Rough figures, taken from calculations and perturbed at random

approximate hybrid DFT (HSE06) predicts that interstitial argon (Arᵢ) diffusion in tetragonal SnO (P4/nmm) (q=0) (remark: The lowest form's or the saddle's largest moves, in the smaller cell and then in HSE06, add up to over 0.8 Å, so HSE06's value is less sure) has a migration barrier (within the (0 0 1) plane) of 0.14 eV.
approximate hybrid DFT (HSE06) gives interstitial copper (Cuᵢ) diffusion in anatase TiO₂ (I4₁/amd) (q=+2, unpaired electrons: 1) a migration barrier (in all three dimensions) of 1.23 eV.
approximate DFT (r2SCAN) gives W migration by the vacancy mechanism in TiSi2 (Fddd) (C54, on Ti's site, paired with a vacancy of Ti) (remark: In r2SCAN the search met a form with two or more host atoms on other elements' sites, 1.3 eV under the path's top) a migration barrier (in all three dimensions) of 5.03 eV.
approximate DFT (r2SCAN) predicts that interstitial nitrogen (Nᵢ) diffusion in polar orthorhombic HfO₂ (Pca2₁) (q=-3) (remark: r2SCAN's barrier changed by -0.35 eV from the smaller supercell to the larger, so it may not be converged in the cell's size) has a migration barrier (along [0 0 1]) of 1.26 eV.